Estimated by a model fitted to DFT

Crystal & Functional & Remark & W$_{sep}$ [J/m2] \\
\hline
tetragonal CaCrO$_4$ (101) with a cubic Pt (111) overlayer & estimated r²SCAN+rVV10 & this method failed a lab check: work of separation & 0.8 \\
tetragonal Pt$_3$Ge (101) with a cubic V$_3$Ge (100) overlayer & estimated r²SCAN+rVV10 & - & 4.2 \\
B-terminated aluminium diboride-structured MgB$_2$ (0001) covered by La (001) & estimated r²SCAN+rVV10 & this method has passed no lab check, and failed one on pairs that react & 4.2 \\
trigonal CaMg$_2$Bi$_2$ (0001) with a cubic Na (110) overlayer & estimated r²SCAN+rVV10 & this method failed a lab check: work of separation & 0.5 \\
tetragonal InGaAs$_2$ (100) [zincblende (110)] with a tetragonal AuI (001) overlayer & estimated r²SCAN+rVV10 & - & 0.2 \\
Si$_3$N$_4$ (10$\bar{1}$0) (β-silicon nitride type) covered by Sr (111) & estimated r²SCAN+rVV10 & this method failed its lab check & 1.4 \\
cubic HoNiSb (110) with a cubic ZrRu (110) overlayer & estimated r²SCAN+rVV10 & this method failed a lab check: work of separation & 3.1 \\
Fm-3m NbN(100) on Pm-3m CoGa(110) & estimated r²SCAN+rVV10 & - & 2.3 \\